{"compound": "a-Si0.88B0.12O1.12N0.55", "method": "ML-r2SCAN with HSE06's shift", "remark": "a learned potential made the glass; this method failed a lab check", "predicted Tauc gap [eV]": 5.39}